Output of a DFT surrogate for known or invented materials (not simulated directly)

[ML-r2SCAN meta-GGA] amorphous SiO2/HfO2 with an oxide layer of Te, at 10.9×10¹⁴ cations/cm² (remark: a learned potential made the glass; this method failed a lab check; the HfO2 is largely crystalline): ΔV_th = -0.913 V
[ML-r2SCAN meta-GGA] amorphous SiO2/HfO2 interface modified by an oxide layer of 75 at.% Zr and 25 at.% P on a cation basis (remark: a learned potential made the glass; this method failed a lab check; the HfO2 is largely crystalline): ΔV_th = -0.179 V
[ML-r2SCAN meta-GGA] amorphous SiO2/HfO2 interface modified by an oxide layer of 75 at.% Ge and 25 at.% Dy on a cation basis (remark: a learned potential made the glass; this method failed a lab check; the HfO2 is largely crystalline): ΔV_th = -0.130 V
[ML-r2SCAN meta-GGA] amorphous SiO2/HfO2 with an oxide layer of 75% Na and 25% B (remark: a learned potential made the glass; this method failed a lab check; the HfO2 is largely crystalline): ΔV_th = -1.374 V
[ML-r2SCAN meta-GGA] amorphous SiO2/HfO2 interface modified by an oxide layer of 50 at.% Ge and 50 at.% Yb on a cation basis (remark: a learned potential made the glass; this method failed a lab check; the HfO2 is largely crystalline): ΔV_th = -0.124 V
[ML-r2SCAN meta-GGA] amorphous SiO2/HfO2 interface modified by an oxide layer of 75 at.% Bi and 25 at.% Ge on a cation basis (remark: a learned potential made the glass; this method failed a lab check; the HfO2 is largely crystalline): ΔV_th = -0.615 V
[ML-r2SCAN meta-GGA] amorphous SiO2/HfO2 interface modified by an oxide layer of 75 at.% Pa and 25 at.% Yb on a cation basis (remark: a learned potential made the glass; this method failed a lab check; the HfO2 is largely crystalline): ΔV_th = -0.133 V
[ML-r2SCAN meta-GGA] amorphous SiO2/HfO2 interface modified by an oxide layer of 75 at.% Tm and 25 at.% La on a cation basis (remark: a learned potential made the glass; this method failed a lab check; the HfO2 is largely crystalline): ΔV_th = -0.359 V
[ML-r2SCAN meta-GGA] a-SiO2/AgO_x/a-HfO2 (10.9×10¹⁴ Ag atoms/cm² in the interlayer) (remark: a learned potential made the glass; this method failed a lab check; the HfO2 is largely crystalline): ΔV_th = -0.945 V
[ML-r2SCAN meta-GGA] amorphous SiO2/HfO2 interface modified by an oxide layer of 50 at.% Ba and 50 at.% Eu on a cation basis (remark: a learned potential made the glass; this method failed a lab check; the HfO2 is largely crystalline): ΔV_th = -0.968 V
[ML-r2SCAN meta-GGA] amorphous SiO2/HfO2 interface modified by an oxide layer of 75 at.% Ti and 25 at.% Gd on a cation basis (remark: a learned potential made the glass; this method failed a lab check; the HfO2 is largely crystalline): ΔV_th = -0.142 V
[ML-r2SCAN meta-GGA] amorphous SiO2/HfO2 interface modified by an oxide layer of 75 at.% Te and 25 at.% Be on a cation basis (remark: a learned potential made the glass; this method failed a lab check; the HfO2 is largely crystalline): ΔV_th = -0.705 V
[ML-r2SCAN meta-GGA] a-SiO2/InO_x/a-HfO2 (10.9×10¹⁴ In atoms/cm² in the interlayer) (remark: a learned potential made the glass; this method failed a lab check; the HfO2 is largely crystalline): ΔV_th = -0.168 V
[ML-r2SCAN meta-GGA] amorphous SiO2/HfO2 interface modified by an oxide layer of 75 at.% Ti and 25 at.% Ga on a cation basis (remark: a learned potential made the glass; this method failed a lab check; the HfO2 is largely crystalline): ΔV_th = -0.010 V
[ML-r2SCAN meta-GGA] amorphous SiO2/HfO2 interface modified by an oxide layer of 75 at.% Sr and 25 at.% Cs on a cation basis (remark: a learned potential made the glass; this method failed a lab check; the HfO2 is largely crystalline): ΔV_th = -1.440 V
[ML-r2SCAN meta-GGA] amorphous SiO2/HfO2 interface modified by an oxide layer of 75 at.% Ta and 25 at.% Ba on a cation basis (remark: a learned potential made the glass; this method failed a lab check; the HfO2 is largely crystalline): ΔV_th = -0.550 V
[ML-r2SCAN meta-GGA] amorphous SiO2/HfO2 with an oxide layer of 50% Eu and 50% Nb (remark: a learned potential made the glass; this method failed a lab check; the HfO2 is largely crystalline): ΔV_th = -0.236 V
[ML-r2SCAN meta-GGA] amorphous SiO2/HfO2 interface modified by an oxide layer of 75 at.% La and 25 at.% Te on a cation basis (remark: a learned potential made the glass; this method failed a lab check; the HfO2 is largely crystalline): ΔV_th = -0.617 V
[ML-r2SCAN meta-GGA] amorphous SiO2/HfO2 interface modified by an oxide layer of 75 at.% Mo and 25 at.% Ce on a cation basis (remark: a learned potential made the glass; this method failed a lab check; the HfO2 is largely crystalline): ΔV_th = -0.395 V
[ML-r2SCAN meta-GGA] amorphous SiO2/HfO2 interface modified by an oxide layer of 75 at.% Y and 25 at.% Li on a cation basis (remark: a learned potential made the glass; this method failed a lab check; the HfO2 is largely crystalline): ΔV_th = -0.562 V
[ML-r2SCAN meta-GGA] amorphous SiO2/HfO2 interface modified by an oxide layer of 75 at.% Sn and 25 at.% Ti on a cation basis (remark: a learned potential made the glass; this method failed a lab check; the HfO2 is largely crystalline): ΔV_th = -0.071 V
[ML-r2SCAN meta-GGA] amorphous SiO2/HfO2 interface modified by an oxide layer of 75 at.% Na and 25 at.% Pa on a cation basis (remark: a learned potential made the glass; this method failed a lab check; the HfO2 is largely crystalline): ΔV_th = -1.263 V
[ML-r2SCAN meta-GGA] amorphous SiO2/HfO2 with an oxide layer of 75% Li and 25% Pb (remark: a learned potential made the glass; this method failed a lab check; the HfO2 is largely crystalline): ΔV_th = -0.993 V